Estimates, from a fitted model

For each compound: ML-estimated formation enthalpy [eV/atom]; ML-estimated volume modulus [GPa]
Mg3SrTe4 is -1.28 38.2
GaAs0.98N0.02 is -0.40 75
P5N9 is -0.26 156
W3Ni3TiBa7O21 is -2.73 146
Te3Ru2 [I4/mmm] is -0.32 85
Ti2Sm2Se7 is -1.62 69
TiPbF6 is -3.11 47.1
CdHf is -0.13 95